Surrogate-model predictions

At the ML-estimated HSE06 level, an extra, interstitial beryllium atom beside strontium in place of one hafnium atom in monoclinic HfO2 [P21/c] shows a neutral complex dissociation energy of 7.58 eV.